Surrogate-model predictions

Task: estimate the surrogate r2SCAN result for Ge_int in the -2 charge state in LiTaO3 (rhombohedral).
Answer: long-range migration barrier 0.93 eV

Task: estimate the ML-HSE06 result for the Cr_i-Cu_i complex in diamond cubic Si in Fd-3m (remark: shallow levels aren't counted).
Answer: transition level above valence band (+1/0) 1.07 eV

Task: estimate the surrogate HSE06 result for a complex of carbon at the sulfur position and a vanadium interstitial defect in sphalerite (ZnS).
Answer: binding energy (positive if they attract) (between neutral defects) 4.26 eV

Task: estimate the ML-predicted HSE06 result for the N interstitial as a nearest neighbour of substitutional Ca on the Ga site in wurtzite GaN.
Answer: binding energy for E_F pinned at the valence band's top 1.87 eV

Q: What does estimated HSE06 give for the 1NN complex of a single O interstitial with the Mg_Si substitutional defect in α-quartz SiO2?
A: The stabilization energy of the pair in Mg_Si(-2) + O_i(-2) → Mg_Si–O_i(-4) is -2.44 eV.

Task: estimate the ML-predicted HSE06 result for Mn on Al's site next to a vacancy of Al in wurtzite AlN (remark: shallow levels aren't counted).
Answer: charge transition level (-1/-2) below the conduction band minimum 3.11 eV

Q: What does ML-estimated HSE06 give for La on Sc's site next to N on O's site in cubic Sc2O3 (remark: shallow levels aren't counted)?
A: The transition level above valence band (+4/+2) is 1.28 eV.

Q: What does ML-predicted r2SCAN give for the +3 state of Sc interstitial in InP (zinc-blende)?
A: The diffusion barrier is 1.61 eV.

Q: What does ML-estimated r2SCAN give for interstitial C [+4] in garnet Y3Al5O12?
A: The kinetic barrier to long-range diffusion is 1.64 eV.

Task: estimate the ML-predicted HSE06 result for one Fe atom in place of a host Zr atom and one Mn atom in an interstitial position on neighbouring sites in monoclinic ZrO2 (remark: shallow levels aren't counted).
Answer: thermodynamic charge transition level (+4/+3) from the valence band 0.25 eV

Task: estimate the ML-HSE06 result for diffusing C interstitials [+2] in ZrSiO4 in I41/amd (zircon-type).
Answer: hopping barrier for long-range diffusion 1.8 eV

Task: estimate the ML-HSE06 result for the 1NN complex of substitutional Si on the O site with a single Br atom replacing O in polar orthorhombic HfO2 (remark: shallow levels aren't counted).
Answer: +7/+5 ionization level above the VBM 2.04 eV

Task: estimate the ML-predicted HSE06 result for migration of interstitial yttrium in SiC in P63mc (4H, charge +3).
Answer: migration barrier 2.57 eV

Task: estimate the ML-HSE06 result for Pd(i), q = +2 in hexagonal La2O3.
Answer: migration energy 1.52 eV

Q: What does ML-HSE06 give for La on Ga's site next to interstitial As in zinc-blende GaAs in F-43m?
A: The binding energy of the complex formed via La_Ga(0) + As_i(+1) → La_Ga–As_i(+1) is 0.28 eV.

Task: estimate the ML-HSE06 result for a complex of F occupying one As site and Cl at a site normally held by As at nearest-neighbour separation in zinc-blende AlAs.
Answer: equilibrium binding energy at the valence band's top -0.84 eV